Surrogate-model predictions

Crystal & Space group & System & Theory & Remark & Result \\
\hline
monoclinic zirconia & - & F$_\text{O}$–Mn$_\text{Zr}$ complex & estimated HSE & - & complex binding energy ((F$_\text{O}$-Mn$_\text{Zr}$)$^{-2}$ from F$_\text{O}^{0}$ + Mn$_\text{Zr}^{-2}$, positive means attraction) 0.65 eV \\
monoclinic IGZO & No. 10 & S$_\text{O}$–F$_\text{i}$ complex, ordered alloy & ML-estimated HSE & - & complex binding energy ((S$_\text{O}$-F$_\text{i}$)$^{-1}$ from S$_\text{O}^{0}$ + F$_\text{i}^{-1}$, positive means attraction) 0.32 eV \\
4H-silicon carbide & - & Au$_\text{Si}$–C$_\text{Si}$ complex & ML-estimated HSE & - & complex binding energy ((Au$_\text{Si}$-C$_\text{Si}$)$^{-2}$ from Au$_\text{Si}^{-2}$ + C$_\text{Si}^{0}$, positive means attraction) 0.33 eV \\
monoclinic hafnium oxide & - & N$_\text{O}$–Co$_\text{i}$ complex & estimated HSE & shallow levels aren't counted & (+2/+1) CTL above the VBM 1.96 eV \\
CuAu-I ordered In$_{0.5}$Ga$_{0.5}$As & - & Mg$_\text{Ga}$–F$_\text{i}$ complex, ordered alloy & surrogate HSE & shallow levels aren't counted & (0/−2) CTL above the VBM 0.45 eV \\
zincite (zinc oxide) & - & Cr$_\text{i}$–Mn$_\text{i}$ complex & ML-HSE & shallow levels aren't counted & (+3/+2) CTL below the CBM 1.48 eV \\
diamond cubic Si & Fd-3m & B on Si's site next to interstitial vanadium (V, which isn't a vacancy) & surrogate HSE & shallow levels aren't counted & (+1/0) CTL below the CBM 0.31 eV \\
α-quartz germanium dioxide & No. 152 & Cl$_\text{O}$–Mn$_\text{Ge}$ complex & ML-predicted HSE & - & complex binding energy ((Cl$_\text{O}$-Mn$_\text{Ge}$)$^{0}$ from Cl$_\text{O}^{+1}$ + Mn$_\text{Ge}^{-1}$, positive means attraction) 1.64 eV \\
cuprite cuprous oxide & - & Ga$_\text{Cu}$–In$_\text{Cu}$ complex & ML-estimated HSE & shallow levels aren't counted & (+1/0) CTL above the VBM 1.31 eV \\
wurtzite AlN & P63mc & Nb on Al's site next to Re on Al's site & estimated HSE & shallow levels aren't counted & (−1/−2) CTL above the VBM 5.35 eV \\
α-Al2O3 & R-3c & B on Al's site next to Hf on Al's site & ML-predicted HSE & - & complex binding energy ((B$_\text{Al}$-Hf$_\text{Al}$)$^{+1}$ from B$_\text{Al}^{0}$ + Hf$_\text{Al}^{+1}$, positive means attraction) 0.51 eV \\
C & Fd-3m & interstitial Cu next to interstitial O & surrogate HSE & - & complex binding energy (neutral defects, positive means attraction) 1.48 eV \\
h-boron nitride & - & Sb$_\text{B}$–Se$_\text{N}$ complex & ML-estimated HSE & shallow levels aren't counted & (0/−1) CTL above the VBM 3.78 eV \\
alpha-quartz SiO2 & P3221 & Ca on Si's site next to S on O's site & ML-predicted HSE & - & complex binding energy (n-type limit, E$_F$ = E$_c$, positive means attraction) 0.66 eV \\
cubic indium oxide & - & Be$_\text{In}$–Va$_\text{O}$ complex & estimated HSE & - & complex binding energy (n-type limit, E$_F$ = E$_c$, positive means attraction) 1.66 eV \\
cubic yttrium oxide & No. 206 & Va$_\text{O}$–Cu$_\text{i}$ complex & surrogate HSE & shallow levels aren't counted & (−1/−2) CTL above the VBM 5.52 eV \\
zinc-blende ZnS & - & Si–vacancy pair moving on the Zn sublattice, 2- charge state & ML-r²SCAN & - & migration barrier 1.84 eV \\
monoclinic ordered Hf$_{0.5}$Zr$_{0.5}$O$_2$ & No. 7 & Sr$_\text{Zr}$–Sr$_\text{Zr}$ complex, ordered alloy & ML-predicted HSE & - & complex binding energy (E$_F$ = E$_v$ + E$_g$/2, positive means attraction) -0.63 eV \\
zinc-blende gallium antimonide & - & Zr–vacancy pair moving on the Ga sublattice, 1+ charge state & ML-estimated r²SCAN & - & migration barrier 1.89 eV \\
rock-salt magnesium oxide & - & diffusion of interstitial Mn, 1+ charge state & ML-r²SCAN & - & migration barrier 0.66 eV \\
bixbyite scandium oxide & - & diffusion of interstitial Hf, 2+ charge state & ML-r²SCAN & - & migration barrier 2.2 eV \\
zircon (ZrSiO$_4$) & - & Na$_\text{Si}$–Va$_\text{Si}$ complex & surrogate HSE & - & complex binding energy (neutral defects, positive means attraction) 2.39 eV \\
WSe2 & P63/mmc & Hf migration by the interstitial mechanism, bulk 2H, charge 0 & ML-predicted r²SCAN & - & migration barrier 1.8 eV \\
ZB indium phosphide & - & Ge$_\text{In}$–Mg$_\text{In}$ complex & ML-HSE & - & complex binding energy (neutral defects, positive means attraction) 1.64 eV \\
α-gallium nitride & - & Cd$_\text{Ga}$–Ni$_\text{i}$ complex & estimated HSE & - & complex binding energy ((Cd$_\text{Ga}$-Ni$_\text{i}$)$^{-1}$ from Cd$_\text{Ga}^{-1}$ + Ni$_\text{i}^{0}$, positive means attraction) 0.33 eV \\
monoclinic gallium oxide & - & Li$_\text{Ga}$–F$_\text{i}$ complex & ML-estimated HSE & - & complex binding energy (Fermi level at the host's own trapped hole's level, positive means attraction) 1.23 eV \\
alpha-beryllium oxide & - & Ga$_\text{Be}$–H$_\text{i}$ complex & ML-HSE & shallow levels aren't counted & (0/−2) CTL above the VBM 8.12 eV \\